# A fitted model's guesses for materials that may not exist

crystal & space group & case & method & remark & transition level above valence band (+1/0) [eV] \\
\hline
Al₃GaSb₄ & P4̄3m & Al-site Si & ML-r2SCAN+rVV10 with HSE06 band edges & further charges may be stable & 1.10 \\
Ag₃NbS₂Se₂ & Cmm2 & antisite Nb on the Ag sublattice & ML-HSE & further charges may be stable & 0.72 \\
GeSi3O8 & P3221 & Pa on O's site & ML-r2SCAN with HSE06 band edges & further charges may be stable & 4.13 \\
CaHgSe₂ & P3m1 & Se self-interstitial & ML-HSE & further charges may be stable & 0.42 \\
AgCuCdSiTe4 & I-4 & Sb on Te's site & ML-DD-RSH-CAM & further charges may be stable & 0.03 \\
ZnGa2O4 & Imma & Si on Ga's site & ML-r2SCAN with HSE06 band edges & further charges may be stable & 3.33 \\
AlCr₂O₆V & C2/c & O-site Cl & ML-r2SCAN with HSE06 band edges & further charges may be stable & 2.28 \\
AgHg2InTe4 & I-42m & In vacancy & ML-r2SCAN+rVV10 with HSE06 band edges & further charges may be stable & 0.25 \\
InSbSe & P-3m1 & interstitial Se & ML-r2SCAN+rVV10 with HSE06 band edges & further charges may be stable & 0.02 \\
InCuSc2O4 & P-6m2 & O vacancy & ML-HSE & further charges may be stable & 0.77 \\
Ba₃O₅Si & I4/mcm & O-site C & ML-r2SCAN with HSE06 band edges & further charges may be stable & 1.38 \\
C₁₄H₁₃NO & Pc & N-site S & ML-r2SCAN with HSE06 band edges & further charges may be stable & 1.65 \\
CSn & R3m & antisite Sn on the C sublattice & ML-DD-RSH-CAM & further charges may be stable & 0.49 \\
Ba₂HgSe₂ & P4/nmm & Ba-site Gd & ML-r2SCAN+rVV10 with HSE06 band edges & further charges may be stable; 4f levels left out & 1.30 \\
MgN₂Zr & I4₁/amd & N-site Se & ML-HSE & further charges may be stable & 1.62 \\
Ca₅O₁₃P₃ & P6₃/m & O self-interstitial & ML-HSE & further charges may be stable & 0.79 \\